1. Tl2MgSnTe4 in I-42m: ML-hybrid DFT (HSE06) estimated E_g 0.89 eV
2. orthorhombic Ca2Si(100)/anti-Ruddlesden-Popper Ca4P2O(101) interface: ML-r2SCAN+rVV10 with HSE06 band edges hole barrier from Ca2Si into Ca4P2O 1.17 eV
3. amorphous Ge3Sb50S47: ML-DFT (r2SCAN) (remark: a learned potential made the glass) static k value 23.2
4. P21/c NdPO4(010) on R3m GeTe(11-20): ML-r2SCAN+rVV10 with HSE06 band edges (remark: 4f levels left out) hole barrier from NdPO4 into GeTe -3.88 eV
5. Sr2CaLaGe6 in P-3m1: ML-DFT (PBEsol) shear modulus 30.3 GPa
6. CuSbSe3F in P-1, (010) surface, from the bulk band edges: ML-DFT (r2SCAN) valence band maximum below the vacuum level 5.77 eV
7. BaAlCdSbH4 in P3m1: ML-DFT (r2SCAN) effective mass of holes 0.59 m_0
8. TaMoBC in Cmcm: ML-DFT (r2SCAN) (remark: without LO-TO splitting) highest phonon wavenumber at q = 0 (without LO–TO splitting) 799 1/cm